Approximate values from a learned model (not simulated directly).

With ML-r2SCAN, we obtain for an Y₃Ga gate on a-ZrO₂ (remark: a learned potential made the glass; this method failed a lab check) an effective work function of 3.6 eV. Calculations on a Mo₃Sn gate on a-Al₂O₃, interfacial oxygen 4.5 nm⁻² with ML-r2SCAN (remark: a learned potential made the glass; this method failed a lab check) yield an effective work function of 4.7 eV. Calculations on a crystalline Ru₃Ta gate on a-ZrO₂ with ML-r2SCAN (remark: a learned potential made the glass; this method failed a lab check) yield an effective work function of 4.2 eV. Calculations on a crystalline Ta₃ZrN₄ gate on a-HfSiO₄ with ML-r2SCAN (remark: a learned potential made the glass; this method failed a lab check) yield an effective work function of 4.8 eV. Calculations on crystalline V3TaN4 on amorphous Al2O3 with ML-r2SCAN (remark: a learned potential made the glass; this method failed a lab check) yield an effective work function of 3.5 eV. Calculations on a CrIr gate on a-Al₂O₃ with ML-r2SCAN (remark: a learned potential made the glass; this method failed a lab check) yield an effective work function of 4.6 eV. With ML-r2SCAN, we obtain for a largely disordered Ga₃Ba gate on a-Al₂O₃ (remark: a learned potential made the glass; this method failed a lab check) an effective work function of 3.3 eV. With ML-r2SCAN, we obtain for a Pb₃Sr gate on a-ZrO₂ (remark: a learned potential made the glass; this method failed a lab check) an effective work function of 3.6 eV.